ML estimates for materials that may not exist (not simulated directly):

formula & space group & system & method & conduction band minimum below the vacuum level [eV] \\
\hline
tetragonal Ra2NiWO6 (112) surface & I4mm & from the bulk band edges & ML-HSE06 & 2.09 \\
monoclinic Sr2GaSiP (010) surface & P2_1/m & from the bulk band edges & ML-r2SCAN+rVV10 & 2.82 \\